Machine-learning estimates for real and hypothetical materials.

crystal & symmetry & functional & birefringence \\
\hline
Mg8Ca4Sb6S3 & #122 & ML-r2SCAN and r2SCAN+rVV10 & 0.044 \\
YRb2F5 & #62 & ML-DFT-HSE06 & 0.012 \\
rubidium tetrafluoroaurate(III) & #140 & ML-DFT-r2SCAN & 0.048 \\
Ta2NbO7F & Cmmm & ML-DFT-HSE06 & 0.400 \\
NiCeTeO6 & #102 & ML-r2SCAN+U and HSE06 & 0.113 \\
Nb2SnBaO8 & #12 & ML-DFT-HSE06 & 0.064 \\
Ni2SrO4 & #13 & ML-DFT-HSE06 & 0.522 \\
Mn4CaO8 & #1 & ML-r2SCAN+U and HSE06 & 0.569 \\
Cs2SiP2 & Ibam & ML-r2SCAN and r2SCAN+rVV10 & 0.467 \\
Li3KS2 & #164 & ML-r2SCAN, of the electrons alone, at long wavelengths & 0.016 \\
PtZnCaO4 & #74 & ML-DFT-HSE06 & 0.303 \\
NiBeO3 & #148 & ML-DFT-HSE06 & 0.263 \\
CuTi4ZrTb2Sr2O16 & #2 & ML-DFT-HSE06 & 0.076 \\
CaZn2Mo3O12 & I-42d & ML-r2SCAN, of the electrons alone, at long wavelengths & 0.026 \\
Sn2Bi2Ca2O9 & #60 & ML-DFT-HSE06 & 0.042 \\
AlAc3O6 & #14 & ML-DFT-r2SCAN & 0.027 \\